Properties predicted by machine learning for known or invented materials.

glassy Te₆₃As₂₃Ga₉Ge₅ by ML-r²SCAN+D3 (remark: a learned potential made the glass) => formation energy E_f 0.02 eV per atom
glassy SiO₂-Al₂O₃-MgO-TiO₂ (20.1 mol% MgO, 11.7 mol% Al₂O₃ and 5.6 mol% TiO₂, balance SiO₂) by ML-r²SCAN (remark: a learned potential made the glass) => formation energy E_f -2.97 eV per atom
glassy SiO₂-La₂O₃ (31.6 mol% La₂O₃, balance SiO₂) by ML-r²SCAN (remark: a learned potential made the glass) => formation energy E_f -3.35 eV per atom
amorphous Si59Sr41 oxynitride with 21% N by ML-r²SCAN (remark: a learned potential made the glass) => formation energy E_f -2.70 eV per atom
glassy Te₀.₆₄Y₀.₃₆O₁.₁₅N₀.₄₅ by ML-r²SCAN (remark: a learned potential made the glass) => formation energy E_f -1.75 eV per atom
glassy Se₇₀Si₁₆Ga₈Sb₆ by ML-r²SCAN+D3 (remark: a learned potential made the glass) => formation energy E_f -0.32 eV per atom
amorphous Si88Al12 oxynitride with 30% N by ML-r²SCAN (remark: a learned potential made the glass) => formation energy E_f -2.27 eV per atom
glassy Si₀.₇₅Al₀.₁₇Ta₀.₀₈O₁.₀₈N₀.₅₈ by ML-r²SCAN (remark: a learned potential made the glass) => formation energy E_f -2.19 eV per atom
glassy Al₂O₃-La₂O₃-SiO₂ (28.2 mol% Al₂O₃ and 24.4 mol% La₂O₃, balance SiO₂) by ML-r²SCAN (remark: a learned potential made the glass) => formation energy E_f -3.30 eV per atom
glassy Ge₀.₆₈Al₀.₂₃Sc₀.₀₉O₁.₁N₀.₄₉ by ML-r²SCAN (remark: a learned potential made the glass) => formation energy E_f -1.91 eV per atom
glassy Ta₂O₅-Sc₂O₃-SiO₂ (24.3 mol% Sc₂O₃ and 13.1 mol% SiO₂, balance Ta₂O₅) by ML-r²SCAN (remark: a learned potential made the glass) => formation energy E_f -3.05 eV per atom
glassy Se₇₄Ge₂₆ by ML-r²SCAN+D3 (remark: a learned potential made the glass) => formation energy E_f -0.13 eV per atom